Values estimated by a neural network for materials that may not exist (not calculations):

crystal & symmetry & functional & imaginary part of the interband dielectric function at 2 eV \\
\hline
BiGeIn$_{14}$ & P4/mmm, #123 & ML-r2SCAN & 19.8 \\
Y$_2$HfTe$_4$ (yttrium hafnium telluride) & C2/m, #12 & ML-r2SCAN+rVV10 & 4.70 \\
Hf$_2$Zr$_3$Ti intermetallic & P$\bar{6}$m2, #187 & ML-r2SCAN & 27.1 \\
Zr$_5$SnIr$_2$ intermetallic & I4/mcm, #140 & ML-r2SCAN & 18.3 \\
Sr$_2$MgZn$_3$Sn$_4$ intermetallic & P$\bar{4}$m2, #115 & ML-r2SCAN & 22.2 \\
Au$_2$SnP$_2$ (gold tin phosphide) & Cmcm, #63 & ML-r2SCAN & 13.6 \\
SrRh$_2$ZrSi (strontium rhodium zirconium silicide) & P4/nmm, #129 & ML-r2SCAN & 13.7 \\
BeGe (beryllium germanide) & P6/mmm, #191 & ML-r2SCAN & 11.8 \\
PtAu$_4$Ga intermetallic & C2/m, #12 & ML-r2SCAN & 13.3 \\
Tc$_4$Al$_3$ intermetallic & Fm$\bar{3}$m, #225 & ML-r2SCAN & 20.0 \\
Sr2Ta2Bi & Immm & ML-r2SCAN+rVV10 & 14.4 \\
CoN$_4$ & I4/m, #87 & ML-r2SCAN & 10.1 \\
Ti$_4$MnPd intermetallic & P4/mmm, #123 & ML-r2SCAN & 23.5 \\
Ca$_2$PtCuN (calcium platinum copper nitride) & P4/mmm, #123 & ML-r2SCAN & 17.7 \\
V$_8$Fe$_3$Mo$_4$Rh intermetallic & Pmc2$_1$, #26 & ML-r2SCAN & 31.1 \\
La$_2$ZrCu$_6$ intermetallic & P6/mmm, #191 & ML-r2SCAN & 10.1 \\
BaAu$_6$Si (barium gold silicide) & R$\bar{3}$m, #166 & ML-r2SCAN & 20.7 \\
Sr5Ir6Al & Immm & ML-r2SCAN & 13.8 \\
CeZrFe$_{18}$Ge$_3$ (cerium zirconium iron germanide) & F$\bar{4}$3m, #216 & ML-r2SCAN & 24.5 \\
NiTi$_4$Ge (nickel titanium germanide) & I4$_1$/amd, #141 & ML-r2SCAN & 19.9 \\
Zr$_2$Se$_3$ (zirconium selenide) & P2$_1$/m, #11 & ML-r2SCAN & 4.93 \\
TaVPt$_2$ intermetallic & P4/mmm, #123 & ML-r2SCAN & 29.0 \\
Ba4MgY2 & I4/mmm & ML-r2SCAN & 10.5 \\
N$_2$Pd$_6$Se & C2/m, #12 & ML-r2SCAN & 15.4 \\